formula & symmetry & method & n(589 nm) \\
\hline
orthorhombic RaLa₂Y₂Cr₂O₁₀ & No. 71 & ML-r²SCAN+U shifted to the HSE06 gap & 2.1 \\
triclinic B₂₂H₂₄La₂O₁₆ & No. 2 & ML-r²SCAN+rVV10 shifted to the HSE06 gap & 1.7 \\